Machine-learning estimates, not calculations

1. silicon, Fe_i interstitial beside a Fe atom at an interstitial site: ML-HSE06 (remark: shallow levels aren't counted) E_C − ε(+2/+1) 0.75 eV
2. CuAu-I ordered InGaAs2 [P-4m2], Mn interstitial and S occupying one As site side by side, an ordered alloy: surrogate HSE06 binding energy (positive if they attract) (S_As(+1) + Mn_i(0) + e⁻ → S_As–Mn_i(0)) 0.17 eV
3. zircon-type ZrSiO4, first-neighbour pair formed by substitutional Re on the Zr site and P at a site normally held by Zr: ML-estimated HSE06 binding energy for all-neutral constituents 0.73 eV
4. wurtzite GaN, Mo at a Ga site beside Hf replacing a Ga atom: ML-predicted HSE06 binding energy in the neutral charge state 0.34 eV
5. germanium, 1NN complex of a single H interstitial with Pt at a site normally held by Ge: ML-predicted HSE06 (remark: shallow levels aren't counted) ε(0/-1) referenced to the valence band edge 0.28 eV
6. 4H-SiC, F on C's site next to F on C's site: surrogate HSE06 binding energy (positive if they attract) (F_C(+1) + F_C(+3) → F_C–F_C(+4)) 0.11 eV
7. ZnS [F-43m], F interstitial in charge state +1, zinc-blende: ML-estimated r2SCAN energy barrier for diffusion (excluding formation) 1.31 eV
8. alpha-quartz SiO2 [P3221], Ge on Si's site next to Na on Si's site: estimated HSE06 (remark: shallow levels aren't counted) 0/-1 level relative to the VBM 2.02 eV
9. hafnon, HfSiO4, Sc on the Hf sublattice and Re at a site normally held by Hf on neighbouring sites: ML-HSE06 (remark: shallow levels aren't counted) location of ε(0/-1) above the valence band edge 4.27 eV
10. bulk 2H-WSe2, one Mn atom in an interstitial position directly beside a single C interstitial: surrogate HSE06 binding energy of the complex formed via C_i(0) + Mn_i(0) → C_i–Mn_i(0) 1.65 eV
11. MgO [Fm-3m], extra, interstitial Fe atom next to a Mg interstitial: surrogate HSE06 charge-neutral pair binding energy 0.71 eV
12. bulk hexagonal BN, P at a site normally held by B in the first coordination shell of the B_i defect: estimated HSE06 energy lowering upon pairing, P_B(-1) + B_i(-1) → P_B–B_i(-2) 3.65 eV